Machine-learning estimates, not calculations

## fcc Pt(111) on top of tetragonal BaS₃(001)
ML-predicted r²SCAN+rVV10 results
remark: this method failed a lab check: work of separation
work of separation: 1.45 J/m2

## trigonal TiTe₂(0001) on top of rhombohedral NiTiO₃(0001)
ML-predicted r²SCAN+rVV10 results
remark: this method failed a lab check: work of separation
work of separation: 0.69 J/m2